Estimated by a model fitted to DFT

When MgAu(100) on top of Nb3S4(10-10) is calculated with estimated r²SCAN+rVV10, the work of separation per unit area is 1.69 J m⁻².